Calculated results with some random noise added

At the approximate HSE06 level, the (Sc<sub>Hf</sub>–Ta<sub>Hf</sub>) defect complex in baddeleyite-type HfO<sub>2</sub> shows a (−/2−) double acceptor level above the valence band of 5.53 eV.